Predictions of a model fitted to DFT for known or invented materials (not calculations):

Al$_{3}$Pt (Pnma) by ML-r²SCAN => phonon free energy F$_{ph}$(298 K) 0 meV atom⁻¹
SnTiHgBaO$_{6}$ (F-43m) by ML-r²SCAN shifted to the HSE06 gap => direct optical absorption coefficient α at λ = 589 nm 0.0 per μm
PtNa$_{2}$K$_{3}$F$_{9}$ (P2$_{1}$) by ML-r²SCAN => SOC-corrected formation energy -2.61 eV per atom
BaNbO$_{3}$(100) [Pm-3m] with a MnGa(001) [P4/mmm] overlayer, coincidence cell 3 by ML-r²SCAN+rVV10 => work function of MnGa minus that of BaNbO$_{3}$ 1.65 eV